formula	symmetry	system	theory	remark	result
Ge–As–Te–S glass (4 at.% Ge, 17 at.% As, 68 at.% Te and 11 at.% S)	-	-	ML-r2SCAN+D3	a learned potential made the glass	predicted E_gap (excl. tail states) 1.01 eV
Cmcm Sr2Ta2O7(010) on R-3m Ba3As2O8(0001)	-	-	ML-r2SCAN+rVV10	this method failed a lab check	work of interfacial separation 0.74 J/m²
Sc₃In/BP(110) metal-semiconductor junction	-	-	ML-r²SCAN	-	interfacial energy -0.69 J/m²
Ama2 Sr2GeSe4(100) on Pnma Ca2GeO4(010)	-	-	ML-r2SCAN+rVV10	this method failed a lab check	work of interfacial separation 0.94 J/m²
ordered W₀.₅Mo₀.₅O₃	P2₁/m, monoclinic	(1 1 1̄) face	ML-r2SCAN+U	-	ionization energy 8.57 eV
HfSnO₆	P6₃mc, hexagonal	-	ML-TASK	-	predicted band gap 3.10 eV
ZnAlPS	P3m1, trigonal	Sm-on-Zn substitution	an ML model of the study of a defect (r2SCAN, against HSE06's band edges, with one trapped carrier's self-interaction removed)	further charges may be stable	ΔHf of the defect at EF = E_VBM + Eg/2 in its most favorable growth limit 1.74 eV
Be₄MoN₄	P6₃mc, hexagonal	-	ML-evGW0	-	predicted band gap 2.25 eV
PuH₂CP₂O₆	C2/m, monoclinic	-	ML-r2SCAN+U	-	ΔHf -2.15 eV atom⁻¹
Cr₁₀AgAu₃	C2/c, monoclinic	-	ML-r²SCAN	-	ΔHf 0.09 eV atom⁻¹
Ti₁₀Fe₄Co₂₁Sb₂₉	Pm, monoclinic	(2 0 1̄) face	an ML model of the study of adsorption in HSE06 (starting from r2SCAN's structures)	-	HSE06 adsorption energy of CO -1.91 eV
Al-terminated Ti₃AlC₂(0001)/Sn(100) interface	-	-	ML-r2SCAN+rVV10	this method failed a lab check	work of separation (WoS) 1.55 J/m²
Cd2Nb2O7	Fd-3m	at 300 K	ML-r²SCAN	-	isotopically pure κph 1.75 W m-1 K-1
K₂Pd₂Sn	R3̄m, rhombohedral	(0001) face	ML-RPBE	-	RPBE-calculated adsorption energy E_ads for OOH 2.56 eV
Mo₂N(100) [I4₁/amd]/HoMg(100) [Pm3̄m] junction, lattice match 3	-	-	ML-r2SCAN+rVV10	this method failed a lab check	work of interfacial separation 3.02 J/m²
TbPo	I4/m, tetragonal	-	an ML model of the bands' velocities (r2SCAN, with PBEsol's spin-orbit correction)	-	intraband plasma energy at the r2SCAN level 3.89 eV
lithium hexathiohypodiphosphate (Li₄P₂S₆)	P3̄m1, trigonal	F-on-S substitution	ML-r2SCAN with HSE06 band edges	further charges may be stable	E(+/0) - E_VBM 1.52 eV
BaHf₀.₅Ti₀.₅O₃–PbZrO₃ heterointerface (substrate: K₀.₅Na₀.₅NbO₃(001))	-	-	an ML model of a dielectric-dependent hybrid+SOC	this method failed a lab check	conduction band offset of PbZrO₃ with respect to BaHf₀.₅Ti₀.₅O₃ -0.23 eV
Ru(101̄1)–ML WSSe (S side down) interface	-	-	ML-r2SCAN+rVV10	-	energy per unit area to separate the interface into unrelaxed slabs 1.58 J/m²
polar orthorhombic hafnia-type ZrO₂(110)/TiN(001) interface	-	-	ML-r2SCAN+rVV10 with HSE06 band edges	-	ΦBn 1.53 eV
InGaSb₂–Hf₀.₇Lu₀.₃O₁.₈₅ interface	-	-	ML-r2SCAN with hybrid band edges	a learned potential made the glass; this method failed a lab check	ΔEc (Hf₀.₇Lu₀.₃O₁.₈₅ relative to InGaSb₂) 3.01 eV
Pnma YCuS2(100) on C2/m MnPS3(001)	-	-	ML-r2SCAN+rVV10 with HSE06 band edges	-	valence band offset of YCuS₂ with respect to MnPS₃ 0.76 eV
Sr5PrInSb2S5	P-3m1	-	ML-HSE06 with spin-orbit coupling	4f levels left out	predicted band gap 0.76 eV
InGaSb₂(001) [P4̄m2] [zincblende (100)] deposited on TiO₂(112) [I4₁/amd]	-	-	ML-r2SCAN+rVV10 with HSE06 band edges	-	valence band offset of InGaSb₂ with respect to TiO₂ 3.63 eV